Estimates, from a fitted model

# ML-estimated band gap [electron-volts]; ML-estimated volume modulus [GPa]; ML-estimated energy of formation [eV per atom]; ML-estimated volume per atom [Å³]; ML-estimated thermal conductivity [W/mK]
B<sub>4</sub>Se<sub>7</sub>Sn 2.3, 40.2, -0.28, 20, 2.3
MnInSnSe<sub>4</sub> 1.1, 41.4, -0.63, 26, 1.0
Cs<sub>3</sub>CuSb<sub>2</sub>Br<sub>11</sub> 1.5, 13.7, -1.16, 35, 0.36
ZnMg3S4 [Pmn21] 4.5, 64, -1.54, 22, 6.3
tetragonal YFe<sub>2</sub>BrO<sub>4</sub> [No. 123] 1.7, 89, -2.28, 14.5, 4.9
BaCaDy2O5 4.9, 117, -3.57, 15.4, 1.5
CuAu<sub>0.99</sub>Ag<sub>0.01</sub>Se<sub>4</sub> 0.54, 42.4, -0.11, 22, 1.7
Hg<sub>3</sub>PSe<sub>4</sub>I 2.2, 26.6, -0.23, 28, 0.38